Machine-learning estimates, not calculations

We ran ML-predicted r2SCAN+rVV10 on Cu(100) on a Nb₅B₆(010) substrate and found that its work of separation per unit area is 3.65 J/m².
We ran ML-predicted r2SCAN+rVV10 on ScAlN₂(110) [wurtzite (10-10)] on a NaF(100) substrate and found that its work of separation per unit area is 0.91 J/m².
When a Pb(111)/Pt-terminated PtCoO₂(0001) stack is calculated with ML-predicted r2SCAN+rVV10 (remark: this method has passed no lab check, and failed one on pairs that react), the interface separation energy is 3.54 J/m².
When MoP(0001) on a Bi₂GeO₅(110) substrate is calculated with ML-predicted r2SCAN+rVV10 (remark: this method failed a lab check: work of separation), the work of separation per unit area is 2.2 J/m².
When CaP(10-10) on a ZnAl₂O₄(100) substrate is calculated with ML-predicted r2SCAN+rVV10, the work of separation per unit area is 1.89 J/m².
We ran ML-predicted r2SCAN+rVV10 on Ni₃S₂(10-11) on a KLaTe₂(0001) substrate (remark: this method failed a lab check: work of separation) and found that its work of separation per unit area is 0.29 J/m².
When Cs₂S₃(110) on a RuP₂(010) substrate is calculated with ML-predicted r2SCAN+rVV10, the work of separation per unit area is 0.52 J/m².
We ran ML-predicted r2SCAN+rVV10 on MoSi₂(101) on a HfC(100) substrate and found that its work of separation per unit area is 2.55 J/m².
We ran ML-predicted r2SCAN+rVV10 on Pt₃Si(11-1) on a TiSi₂(001) (Fddd) substrate and found that its work of separation per unit area is 3.84 J/m².
We ran ML-predicted r2SCAN+rVV10 on Cs₂SnCl₆(100) on an YN(100) substrate and found that its work of separation per unit area is 0.18 J/m².
We ran ML-predicted r2SCAN+rVV10 on AgI(110) on a RuSi(110) substrate and found that its work of separation per unit area is 1.19 J/m².
When Ni₃P(110) on a TiW(100) [bcc (100)] substrate is calculated with ML-predicted r2SCAN+rVV10, the work of separation per unit area is 3.94 J/m².
We ran ML-predicted r2SCAN+rVV10 on Ti₃InN(111) on a PbSb₂O₆(11-20) substrate (remark: this method failed a lab check: work of separation) and found that its work of separation per unit area is 4.7 J/m².
When CuAl₂(211) on an Ar(111) substrate is calculated with ML-predicted r2SCAN+rVV10 (remark: this method failed a lab check: work of separation), the work of separation per unit area is 0.15 J/m².
We ran ML-predicted r2SCAN+rVV10 on LaPt₂(110) on an YScO₃(001) substrate (remark: this method failed a lab check: work of separation) and found that its work of separation per unit area is 1.88 J/m².
When TaSi₂(0001) on a Na₂Se(111) substrate is calculated with ML-predicted r2SCAN+rVV10 (remark: this method failed a lab check: work of separation), the work of separation per unit area is 1.03 J/m².
When CrO₂(110) on a KAuO₂(010) substrate is calculated with ML-predicted r2SCAN+rVV10 (remark: this method failed a lab check: work of separation), the work of separation per unit area is 0.69 J/m².
We ran ML-predicted r2SCAN+rVV10 on ZrTe₅(010) on a VNi₃(101) substrate and found that its work of separation per unit area is 2.24 J/m².
We ran ML-predicted r2SCAN+rVV10 on Fd-3m Si(100) on P-43m Cu3TaSe4(110) and found that its work of separation per unit area is 1 J/m².
We ran ML-predicted r2SCAN+rVV10 on LaCd(110) on a VRh₃(100) substrate and found that its work of separation per unit area is 3.51 J/m².
When an In(101)/Y₂SiO₅(001) stack is calculated with ML-predicted r2SCAN+rVV10 (remark: this method failed a lab check: a work of adhesion's change between two substrates), the interface separation energy is 0.76 J/m².
When R32 Ni3S2(01-12) on Fm-3m ScSb(100) is calculated with ML-predicted r2SCAN+rVV10, the work of separation per unit area is 1.79 J/m².
We ran ML-predicted r2SCAN+rVV10 on a Hf(0001)/SnO₂(110) stack (remark: this method failed a lab check: a work of adhesion's change between two substrates) and found that its interface separation energy is 4.69 J/m².
When Y₂BiO₂(101) on a RbErS₂(0001) substrate is calculated with ML-predicted r2SCAN+rVV10 (remark: this method failed a lab check: work of separation), the work of separation per unit area is 0.86 J/m².